Machine-learning estimates, not calculations

cubic YbHg(111)/trigonal CaSb$_{2}$O$_{6}$(11$\bar{2}$0) by ML-estimated r²SCAN+rVV10 (remark: this method failed a lab check: work of separation) => work of separation 2.76 J/m²